tetragonal Fe₂Co₂Ni₂PbGe in P4̄m2, no. 115, (112) facet by an ML model of the study of adsorption in HSE06 (starting from r2SCAN's structures) -> adsorption energy E_ads of N at the HSE06 level -0.30 eV
hexagonal RbMgBr₃ in P6₃/mmc, no. 194 by ML-r2SCAN and r2SCAN+rVV10 -> electronic dielectric constant 2.96
interface of CaSn₀.₅Ti₀.₅O₃ with LaGaO₃, (001) orientation, at the in-plane lattice constant of BaTiO₃ by an ML model of a dielectric-dependent hybrid + SOC (remark: this method failed a lab check) -> barrier height for electrons going from CaSn₀.₅Ti₀.₅O₃ to LaGaO₃ 0.76 eV
monoclinic Nb₃O₇F in Cm, no. 8 by ML-r²SCAN -> r2SCAN electronic dielectric constant 4.99
cubic YNiAs in F4̄3m, no. 216, point defect C_As by ML-r2SCAN with HSE06 band edges (remark: further charges may be stable) -> charge-state transition level (0/-) referenced to the VBM 0.05 eV
amorphous Ga₀.₁₁As₀.₃₂Se₀.₁₄S₀.₄₃ by an ML model of a learned potential -> density ρ 3.53 g/cm³
CaZnGeO4 in P4/nmm by ML-HSE06 -> estimated electronic band gap 3.98 eV
amorphous Ge36C49H15 at 2.102 g/cm³ by ML-r2SCAN+rVV10 (remark: a learned potential made the glass) -> Young modulus 132 GPa